Surrogate-model predictions

estimated DFT-HSE06 gives the (Sr_Hf + Li_i) complex in polar orthorhombic hafnium oxide (#29) (remark: shallow levels aren't counted) a transition level above valence band (-1/-3) of 5.7 eV.

surrogate DFT-HSE06 predicts that the (V_O + Li_i) complex in wurtzite beryllium oxide (remark: shallow levels aren't counted) has a transition level above valence band (+3/+1) of 2.88 eV.

ML-DFT-HSE06 gives the (Be_B + Re_B) complex in cubic boron arsenide (remark: shallow levels aren't counted) a transition level above valence band (+1/0) of 0.94 eV.

ML-predicted DFT-HSE06 predicts that the (Al_Hf + Hf_O) complex in ordered Hf0.5Zr0.5O2 (#7) (an ordered alloy) (remark: shallow levels aren't counted) has a transition level above valence band (+5/+3) of 2.58 eV.